Rough figures, taken from calculations and perturbed at random

According to approximate HSE06, a Ge-for-Si substitution paired with O in an interstitial position in beta-silicon nitride has a complex binding energy ((Ge_Si–Oᵢ)⁰ from Ge_Si⁰ + Oᵢ⁰, positive = bound) of 0.34 eV.